Surrogate-model predictions

## Pb(111)/Co<sub>2</sub>Al<sub>9</sub>(011) interface
surrogate r2SCAN+rVV10 results
work of separation: 1.62 J/m²

## Mg<sub>3</sub>Sb<sub>2</sub>(0001)/Ag<sub>3</sub>AsS<sub>4</sub>(010) interface
surrogate r2SCAN+rVV10 results
work of separation: 1.11 J/m²

## Fm-3m Th(110) on Imma BaPbO3(121)
surrogate r2SCAN+rVV10 results
remark: this method failed a lab check: work of separation
work of separation: 5.95 J/m²

## tetragonal YSi<sub>2</sub>(101)/PtS(110) interface
surrogate r2SCAN+rVV10 results
remark: this method failed a lab check: work of separation
work of separation: 2.57 J/m²

## P4/nmm AgLaOS(102) on P4/nmm Bi2OS2(001)
surrogate r2SCAN+rVV10 results
work of separation: 0.78 J/m²

## P63/mmc Tl(0001) on Pm-3m LaMg(100)
surrogate r2SCAN+rVV10 results
work of separation: 1.68 J/m²

## Li<sub>2</sub>S(111)/MgAl<sub>2</sub>C<sub>2</sub>(0001) interface
surrogate r2SCAN+rVV10 results
work of separation: 0.42 J/m²

## P6/mmm HfB2(10-11) on Fd-3m LuRh2(111)
surrogate r2SCAN+rVV10 results
work of separation: 4.51 J/m²

## Fm-3m HoTe(100) on Fm-3m PaN(111)
surrogate r2SCAN+rVV10 results
work of separation: 1.97 J/m²

## NbTe<sub>4</sub>(110)/SiTe<sub>2</sub>(0001) interface
surrogate r2SCAN+rVV10 results
work of separation: 0.25 J/m²

## Pm-3n Nb3Ge(111) on Fd-3m LaMg2(111)
surrogate r2SCAN+rVV10 results
work of separation: 2.45 J/m²

## P21/c Ag2SiS3(001) on Pnma BaCl2(100)
surrogate r2SCAN+rVV10 results
work of separation: 0.41 J/m²

## PdTe(10-10)/PdSi(101) interface
surrogate r2SCAN+rVV10 results
work of separation: 1.19 J/m²

## V(110) bonded to MgB-ended MgB<sub>2</sub>(10−14)
surrogate r2SCAN+rVV10 results
remark: this method has passed no lab check, and failed one on pairs that react
work of separation: 3.82 J/m²

## Ni(111) bonded to V-ended VB<sub>2</sub>(0001)
surrogate r2SCAN+rVV10 results
remark: this method has passed no lab check, and failed one on pairs that react
work of separation: 5.47 J/m²

## Pm-3m MgAg(111) on F-43m BeTe(111)B
surrogate r2SCAN+rVV10 results
remark: this method failed a lab check: work of separation
work of separation: 1.17 J/m²

## CoGe<sub>2</sub>(201)/VB<sub>2</sub>(10-11) interface
surrogate r2SCAN+rVV10 results
work of separation: 2.8 J/m²

## Re(10-11)/Be(10-10) interface
surrogate r2SCAN+rVV10 results
work of separation: 5.23 J/m²

## Pm-3m SrMg(110) on Pm-3m YZn(100)
surrogate r2SCAN+rVV10 results
work of separation: 1.88 J/m²

## ThN(111)/Ta(110) interface
surrogate r2SCAN+rVV10 results
work of separation: 3.38 J/m²

## P63/mmc YCuO2(10-10) on F-43m ZnS(110)
surrogate r2SCAN+rVV10 results
work of separation: 0.77 J/m²

## NiAs(10-10)/NbTe<sub>2</sub>(20-1) interface
surrogate r2SCAN+rVV10 results
work of separation: 0.47 J/m²

## F-43m ScNiBi(110) on C2/m Zn2V2O7(021)
surrogate r2SCAN+rVV10 results
work of separation: 1.96 J/m²

## CuInSe<sub>2</sub>(110)/CaSe(100) interface
surrogate r2SCAN+rVV10 results
work of separation: 0.33 J/m²

## YGe(001)/Lu(10-11) interface
surrogate r2SCAN+rVV10 results
work of separation: 2.14 J/m²

## NdS(100)/ZrPtGe(001) interface
surrogate r2SCAN+rVV10 results
work of separation: 1.95 J/m²

## SrMg(100)/Ta<sub>3</sub>AlC<sub>2</sub>(0001) interface
surrogate r2SCAN+rVV10 results
work of separation: 2.47 J/m²

## TiN(100)/TaN(11-20) (P-62m) interface
surrogate r2SCAN+rVV10 results
work of separation: 3.04 J/m²

## NiGe(001)/Cu(110) interface
surrogate r2SCAN+rVV10 results
work of separation: 3.04 J/m²

## Os(0001) bonded to corundum-structured In<sub>2</sub>O<sub>3</sub>(0001)
surrogate r2SCAN+rVV10 results
remark: this method failed a lab check: a work of adhesion's change between two substrates
work of separation: 1.26 J/m²

## PtGe(001)/CuAu(001) interface
surrogate r2SCAN+rVV10 results
work of separation: 2.85 J/m²

## LaBi(100)/BeS(110) interface
surrogate r2SCAN+rVV10 results
remark: this method failed a lab check: work of separation
work of separation: 0.37 J/m²